The following values are all machine-learning estimates of the named functional's results, rather than calculations or measurements. Some random noise has been added.

Using ML-predicted HSE, we find that the binding energy (positive if they attract) (between neutral defects) for the B$_\text{Ge}$-Ca$_\text{Si}$ complex in zinc blende Si$_{0.5}$Ge$_{0.5}$ (F$\bar{4}$3m, ordered alloy) is 1.0 eV.
The pair binding energy (neutral pair from neutral constituents, isolated defects minus complex) obtained with ML-predicted HSE for a defect pair of a Cr substitutional on Ge and a vanadium substitutional on Si in zinc-blende Si$_{0.5}$Ge$_{0.5}$ (modeled as an ordered alloy) is about 3.0 eV.
In this work, the binding energy (positive if they attract) (between neutral defects) for palladium replacing germanium adjacent to gallium replacing germanium in zinc-blende SiGe (long-range-ordered alloy) at the ML-predicted HSE level is about 0.4 eV.
When a vacancy decorated with two N and two Zn on adjacent substitutional sites in diamond cubic silicon (#227) is treated with ML-predicted HSE, the cluster binding energy (isolated neutral vacancy and dopants minus the neutral cluster) is 8.1 eV.
In the ML-predicted HSE description of Pd on Si's site next to Re on Si's site in diamond cubic Si (Fd-3m), the complex binding energy (energy released on pairing) for neutral pair from neutral constituents is 0.16 eV.
For a system consisting of the boron interstitial adjacent to the cobalt interstitial in diamond-cubic germanium (Fd3̄m), the ML-predicted HSE E_bind for neutral defects (> 0 is attractive) is 1.94 eV.
Modelling a complex of one vacancy and two Bi on adjoining lattice sites in α-germanium after capturing the Co_i defect with ML-predicted HSE, one finds that the incremental binding energy (separate cluster and interstitial minus the combined complex, all neutral) is about 2.15 eV.
Note on a Scᵢ-Mg_Si pair in zinc-blende Si₀.₅Ge₀.₅ (an ordered alloy): binding energy of the complex (positive means attraction) for neutral defects with ML-predicted HSE is 2.14 eV.
The ML-predicted HSE functional places the binding energy (positive if they attract) (between neutral defects) for a substitutional Na impurity next to a substitutional Ca impurity (NaGe–CaGe) in Ge at 2.7 eV.
The cluster binding energy (isolated neutral vacancy and dopants minus the neutral cluster) for the vacancy-centred Al3NV cluster in silicon (Si), according to ML-predicted HSE, is about 5.5 eV.
The entry for a single Pt interstitial held at the Te2V complex in α-germanium records the ML-predicted HSE interstitial detachment energy (cost of moving the added interstitial far from the cluster, all species neutral) as 2.3 eV.
Next is Ba on Si's site next to interstitial H in diamond cubic Si (Fd-3m), where ML-predicted HSE puts the pairing energy (neutral pair from neutral constituents, isolated defects minus complex) at 2.40 eV.
The ML-predicted HSE functional places the binding energy (positive if they attract) (between neutral defects) for a Zn_Si-Ag_i pair in silicon (Si) at about 1.6 eV.
Using ML-predicted HSE, we find that the neutral-interstitial binding energy for an interstitial Zn atom trapped by a cluster of two Zn substituted next to a vacancy in elemental silicon is about 3.5 eV.
For Au in an interstitial position paired with a Cu atom occupying a Si lattice site (Au$_{i}$–Cu$_{Si}$) in zinc-blende SiGe (an ordered alloy), we find the ML-predicted HSE E$_{bind}$ (energy released on pairing) for neutral defects to be 1.6 eV.
Checked the ML-predicted HSE cumulative binding energy for a complex of one vacancy and one Bi and two Se on adjoining lattice sites in elemental silicon (remark: all defects neutral) and got 7.03 eV.
